Approximate values from a learned model for possibly hypothetical materials:

According to ML-r2SCAN+U+rVV10, ZnO2 (space group Amm2) has a CBM effective mass of 0.85 m_e.